1. monoclinic Cs$_2$Mg$_2$Te$_3$ (space group C2/m): ML-r2SCAN+rVV10 average electron effective mass 0.32 m0